Q: What does ML-HSE06 give for Cd5Zr8 (P2/m)?
A: The predicted bandgap is 0.0 eV.

Task: estimate the ML-HSE06 result for BaAg2SbSe4 (I222).
Answer: predicted bandgap 0.0 eV

Task: estimate the ML-HSE06 result for Rh2Al3 (P-1).
Answer: predicted bandgap 0.0 eV

Task: estimate the ML-HSE06 result for Bi3TeS6 (P-1).
Answer: predicted bandgap 1.2 eV